Formula	Symmetry	Method	mh* [mₑ]
Sc2Ga5AlO12	P21	ML-DFT (r2SCAN)	5.3